Compound, Symmetry, System, Method, Remark, Ionization energy [eV]
Sr5Li3GeP13, Pna21, (100) surface, ML-DFT-r2SCAN, -, 3.9
MgBeTe2 (magnesium beryllium telluride), I-42d, (110) surface plane, ML-DFT-r2SCAN, -, 5.8
Gd2ZrO5, Pnma, (001) surface, ML-r2SCAN+U, -, 6.1
GaZnPS(11-20) surface, R3m, -, ML-DFT-r2SCAN, -, 5.8
Ge4ZrTi3Si4O20, P-1, (11-1) surface, ML-DFT-r2SCAN, -, 6.4
Al3BSe4, I-42d, (001) surface, ML-r2SCAN+rVV10, -, 5.4
Re2P5 (rhenium phosphide), P-1, (001) surface plane, ML-DFT-r2SCAN, -, 5.2
Sb4MgO8, P-1, (001) surface, ML-DFT-r2SCAN, -, 5.5
Ca2La2O5 (calcium lanthanum oxide), P-3, (01-12) surface plane, ML-DFT-r2SCAN, -, 4.2
SrGeO2S(010) surface, Cmcm, -, ML-DFT-r2SCAN, -, 6.3
BiSiSe3(0001) surface, R-3, -, ML-r2SCAN+rVV10, -, 5.7
WCoSmNaO6(100) surface, P21, -, ML-r2SCAN+rVV10, 4f levels left out, 4.8
In3Zn2Li3Se4S4(10-1) surface, P21/m, -, ML-r2SCAN+rVV10, -, 6.0
AuHg2PO4(041) surface, Pbam, -, ML-DFT-r2SCAN, -, 6.5
HgAg2SiS4(010) surface, Pmn21, -, ML-DFT-r2SCAN, -, 5.6
TaPt2As7F24(11-20) surface, R3m, -, ML-r2SCAN+rVV10, -, 7.0
ordered Rb0.4Na0.6MgSb(110) surface, P4/nmm, -, ML-DFT-r2SCAN, -, 3.4
Sr3Ga4O9 (strontium gallium oxide), P-1, (10-1) surface plane, ML-r2SCAN+rVV10, -, 5.5
Sn4PS2I, C2, (001) surface, ML-r2SCAN+rVV10, -, 4.6
NaTcP9 (sodium technetium phosphide), P-4m2, (201) surface plane, ML-DFT-r2SCAN, -, 4.8
Mg3Zn9Sb2As6, Pbca, (110) surface, ML-DFT-r2SCAN, -, 4.5
LiGa2VN4, I-42m, (110) surface, ML-DFT-r2SCAN, -, 5.5
RbCaYCl6 (rubidium calcium yttrium chloride), P21, (001) surface plane, ML-DFT-r2SCAN, -, 7.3
CuRbTeS3(010) surface, P21/c, -, ML-r2SCAN+rVV10, -, 4.3